However they are worded, all statements below give machine-learned estimates of the named method's results, not calculations or measurements. Some random noise has been added.

In ML-r2SCAN+rVV10, the interfacial work of separation (both surfaces relaxed, impurity retained by the one that binds it more strongly) associated with the Ni (111)/matlockite-type LaOBr (001) stack with 10.5 S atoms per square nanometre between the layers (remark: this method failed a lab check: a work of adhesion's change between two substrates) is 0.5 J/m².
Density functional theory with ML-HSE06 puts the complex binding energy (neutral pair from neutral constituents, positive = bound) for Bi on O's site next to interstitial B in monoclinic HfO2 (P21/c) at about 2.19 eV.
Density functional theory with ML-r²SCAN puts the bulk-to-interface segregation energy for Be substituting for Ge at the plane of contact between V3Si and Ge (110) (remark: an idealized interface) at -1.0 eV.
ML-r²SCAN predicts the segregation energy (dopant energy at the best interface site minus that inside the semiconductor) for interstitial Fe at the Si (001) face beneath a layer of a-Al2Hf2O7 (remark: an idealized interface; a learned potential made the glass) to be -0.1 eV.
At the ML-HSE06 level, the E$_b$ (neutral defects, energy cost of separating the pair) for the complex formed by a vanadium atom occupying a Ge lattice site and a Mg atom occupying a Si lattice site in zinc blende Si$_{0.5}$Ge$_{0.5}$ (F$\bar{4}$3m, ordered arrangement of the alloy atoms) is 1.4 eV.
The ML-r²SCAN value of the best-site segregation energy (interface minus semiconductor interior) for C substituting for Si at the plane of contact between ScB12 and Si (001) (remark: an idealized interface) is about -0.9 eV.
Q: What is the ML-HSE06 total cluster binding energy for the dopant-decorated vacancy As2PV in diamond-cubic Ge (Fd-3m) (remark: all defects neutral)? A: about 4.4 eV.
System: CrB-type TaB (111) covered first with Mg at a coverage of 0.86 ML and then with La (111) (remark: this method has passed no lab check, and failed one on pairs that react); functional: ML-r2SCAN+rVV10; relaxed interfacial work of separation: 2.1 J/m².
For the interfacial segregation energy (energy at the preferred interface site, taking the semiconductor interior as zero) of substitutional In on the Si site placed at the IrGa (relaxed from COD 1523837)-on-Si (111) interface (remark: an idealized interface), ML-r²SCAN yields -1.4 eV.
This section concerns a single B atom replacing Ge where CaSi meets Ge (110) (remark: an idealized interface), whose segregation energy (negative when the best interface site is more stable than a site inside the semiconductor) in ML-r²SCAN is -0.1 eV.
Property: overall binding energy; system: a monovacancy with two Be and two N substituted in its first shell in diamond-cubic Ge (Fd-3m) (remark: all defects neutral); ML-HSE06 value: 4.5 eV.
Property: work of adhesion (energy per area to part the interface into relaxed surfaces, leaving the impurity where the energy is lower); system: rhombohedral trifluoride-type AlF3 (10-10) coated with Ga (010), with 0.58 ML of C at the boundary (remark: not checked against measurements); ML-r²SCAN value: 0.0 J/m².
For reference, the ML-r2SCAN+rVV10 relaxed film-substrate work of separation for an interface holding 1.4e15 atoms/cm² of C between Ru (0001) and Ti-ended tetragonal perovskite-type PbTiO3 (100) (remark: this method failed a lab check: a work of adhesion's change between two substrates) is about 1.6 J/m².
In this work, the relaxed separation work (lower of the values for leaving the impurity on the film or on the substrate) for the W (110)/V-ended A15-type V3Si (001) interface with H at a coverage of 0.50 ML (remark: this method has passed no lab check, and failed one on pairs that react) at the ML-r2SCAN+rVV10 level is about 3.8 J/m².
